Formula; Functional; Remark; Conduction band lineup (second layer measured from the first layer) [eV]
junction between AlxGa1−xP (x = 0.875) and CdS, pseudomorphic on AlP(001); ML-HSE06 + SOC; this method failed a lab check; -0.57
junction between Al0.25Ga0.75As0.75P0.25 and Al0.125Ga0.875As0.5625P0.4375, pseudomorphic on GaAs(001); ML-HSE06 + SOC; this method failed a lab check; -0.02
junction between InAs1−xPx (x = 0.375) and Al0.125In0.875P0.625Sb0.375, pseudomorphic on InP(001); ML-HSE06 + SOC; this method failed a lab check; 0.45
Si0.59375Ge0.40625/Ni0.625Ge0.375 on Si0.4375Ge0.5625(001); ML-HSE06 + SOC; this method failed a lab check; 0.17
junction between In0.75Al0.125Ga0.125P and GaAs1−xPx (x = 0.6875), pseudomorphic on GaP(001); ML-HSE06 + SOC; this method failed a lab check; 0.32
junction between Si1−xGex (x = 0.8125) and GaAs, pseudomorphic on Si0.78125Ge0.21875(001); ML-HSE06 + SOC; this method failed a lab check; 0.05
junction between AlAs1−xSbx (x = 0.25) and Zn0.125Cd0.875S0.625Se0.375, pseudomorphic on AlAs0.375Sb0.625(001); ML-HSE06 + SOC; this method failed a lab check; -0.75
junction between Al0.0625Ga0.9375As0.3125P0.6875 and AlAs1−xPx (x = 0.8125), pseudomorphic on InAs(110); ML-HSE06 + SOC; this method failed a lab check; 0.28